Throughout this document, values are a machine-learned model's estimates of what the named functional would produce, not calculations or measurements. Some random noise has been added.

ML-r2SCAN+rVV10 | In(101)/ZrO2(111) (baddeleyite structure) with fluorine at an areal density of 8.1 nm^-2 between film and substrate (remark: this method failed a lab check: a work of adhesion's change between two substrates) | relaxed adhesion energy (work per area to split the interface, minimized over which surface keeps the impurity) | 1.46 J m⁻²
The ML-DFT (r2SCAN) result for the solute segregation energy (energy with the dopant at its preferred interface site less that with it in the semiconductor) of substitutional boron on the Si site placed at the Bi-on-Si(111) interface (remark: an idealized interface) is -0.5 eV.
For a system consisting of an interstitial zinc atom at the interface that SiGe(110) forms with YSi (remark: an idealized interface), the ML-DFT (r2SCAN) segregation energy (final minus initial energy as the dopant leaves the semiconductor interior for the best interface site) is -1.63 eV.
ML-DFT (r2SCAN) interface segregation energy for phosphorus on the Si sublattice where IrGe meets SiGe(110) (remark: an idealized interface): -1.0 eV.
Estimated impurity-modified work of separation for the Fe(110)/ZnF2(110) (rutile structure) junction incorporating carbon at 9.7 atoms per nm² (remark: this method failed a lab check: a work of adhesion's change between two substrates) (ML-r2SCAN+rVV10): 1.4 J m⁻².
Our ML-hybrid DFT (HSE06) estimate of the pair binding energy (neutral defects, isolated defects minus complex) for a nearest-neighbor B$_{Ge}$–Fe$_{i}$ pair in zinc-blende Si$_{0.5}$Ge$_{0.5}$ (an ordered alloy) is 0.99 eV.
The ML-hybrid DFT (HSE06) data give the complex binding energy (neutral pair from neutral constituents, energy cost of separating the pair) for the Ni(i)–Fe(i) pair in 3C-CSi (F-43m) as about 2.0 eV.
